TlZnSbTe2S6 (space group Imm2) by ML-r2SCAN+rVV10 => elastic shear modulus 13 GPa